Estimated by a model fitted to DFT

Within ML-predicted r2SCAN+rVV10, Pm-3m ScAl3(110) on Pm-3m YPd3(110) is found to have an ideal work of separation (W_sep) of 4.4 J/m².
Within ML-predicted r2SCAN+rVV10, I41/amd Mo2N(101) on I-4 Ni3P(110) is found to have an ideal work of separation (W_sep) of 4.05 J/m².